A neutral B vacancy in Hf2B (space group I4/mcm) (B-rich) was studied in ML-r2SCAN, where its unrelaxed formation energy equals 2.67 eV. The neutral fluorine vacancy in ReNO<sub>3</sub>F (space group P2<sub>1</sub>/c, #14) (F-rich regime) was studied in ML-r²SCAN+rVV10, where its unrelaxed formation energy equals 4.76 eV. The neutral oxygen vacancy in bilayer strontium ruthenate (Sr<sub>3</sub>Ru<sub>2</sub>O<sub>7</sub>) (space group Cmmm, #65) (O-rich regime) was studied in ML-r2SCAN, where its unrelaxed formation energy equals 4.20 eV. The neutral oxygen vacancy in Dy<sub>3</sub>O<sub>4</sub> (space group P2<sub>1</sub>/c, #14) (O-rich regime) was studied in ML-r²SCAN+rVV10, where its unrelaxed formation energy equals 7.2 eV. Within ML-r2SCAN, a neutral Cl vacancy in CsZnBe3Cl9 (space group P-6c2) (Cl-rich) is found to have a unrelaxed formation energy of 4.59 eV. A neutral Zn vacancy in Ti2ZnC (space group P63/mmc) (Zn-rich) was studied in ML-r2SCAN, where its unrelaxed formation energy equals 2.11 eV. Within ML-r2SCAN, the neutral chromium vacancy in LaCrGe (space group P6<sub>3</sub>/mmc, #194) (Cr-rich regime) is found to have a unrelaxed formation energy of 1.08 eV. Within ML-r2SCAN, the neutral holmium vacancy in CaHo<sub>2</sub>GeO<sub>5</sub> (space group P4/mbm, #127) (Ho-rich regime) is found to have a unrelaxed formation energy of 12.1 eV.